InP/In<sub>0.4375</sub>Al<sub>0.5625</sub>As<sub>0.375</sub>P<sub>0.625</sub> heterojunction, strained to GaAs (110)
functional: ML-HSE06+SOC
remark: this method failed a lab check
VBO (InP relative to In<sub>0.4375</sub>Al<sub>0.5625</sub>As<sub>0.375</sub>P<sub>0.625</sub>): 0.3 eV

Ca<sub>2</sub>AlO<sub>3</sub>F (P4/nmm)
functional: ML-HSE06
estimated energy band gap: 5.6 eV

α-FeSi<sub>2</sub>/3C-SiC (001) Schottky junction
functional: ML-r2SCAN with HSE06 band edges
remark: this method failed a lab check
electron injection barrier: 0.4 eV

CaZn3O4 (Cm), (010) surface, from the bulk band edges
functional: ML-HSE06
ionization potential (IP): 5.9 eV

KHfO(AsO<sub>4</sub>) (C2/c)
functional: ML-r²SCAN
total (electronic + ionic) dielectric constant: 13

glassy Sc<sub>0.65</sub>Si<sub>0.35</sub>O<sub>1.39</sub>N<sub>0.19</sub>
functional: ML-r2SCAN with HSE06's shift
remark: a learned potential made the glass; this method failed a lab check
estimated optical band gap (Tauc): 4.8 eV

RbYSiS<sub>4</sub> (Pnma), neutral rubidium vacancy (V<sub>Rb</sub>), at the Rb-rich extreme
functional: ML-r2SCAN+rVV10
formation energy E<sub>f</sub>: 4.4 eV

LaCo<sub>2</sub>GeAs (112) surface (P4/nmm)
functional: ML-r²SCAN
ΔE<sub>ads</sub>(CO) at the r²SCAN level: -2.3 eV

Ca21Y6RhO47 (P1), at 300 K
functional: ML-r²SCAN
lattice thermal conductivity without isotope scattering: 4 W/(m·K)

CsSmGeSe<sub>4</sub> (P2<sub>1</sub>2<sub>1</sub>2<sub>1</sub>)
functional: ML-r²SCAN
E<sub>f</sub>: -1.4 eV per atom

Ba2Ag2NiF12 (P-1)
functional: ML-r2SCAN+U and HSE06
total (electronic + ionic) dielectric constant: 8

GaAsSb (12.5% Sb)/ZnSeTe (25% Te) heterojunction, strained to GaAs (001)
functional: ML-HSE06+SOC
remark: this method failed a lab check
CBO (ZnSe<sub>0.75</sub>Te<sub>0.25</sub> relative to GaAs<sub>0.875</sub>Sb<sub>0.125</sub>): 0.2 eV